Estimated by a model fitted to DFT

Formula	Functional	Remark	Interface separation energy [J m-2]
tetragonal Hf3Ge(100)/orthorhombic Cr3C2(001)	surrogate r²SCAN+rVV10	-	4.43
cubic Fe(110)/hexagonal BaAg5(11-21)	surrogate r²SCAN+rVV10	-	2.31
trigonal SiTe2(01-11)/cubic SrS(100)	surrogate r²SCAN+rVV10	this method failed a lab check: work of separation	0.3
hexagonal TaSi2(10-11)/orthorhombic ZrSi(010)	surrogate r²SCAN+rVV10	-	2.88